## Pnma Sb2S3(101) on I-43m Li3NbO4(100)
ML-r2SCAN+rVV10 results
interface dipole: 0.63 eV